According to ML-r2SCAN with HSE06 band edges, the Mo2C–diamond(110) interface (remark: this method failed a lab check) has an electron barrier of 4.24 eV.
At the ML-DFT (r2SCAN) level, SnBe5I12 (I222) shows an electronic permittivity by r2SCAN of 3.76.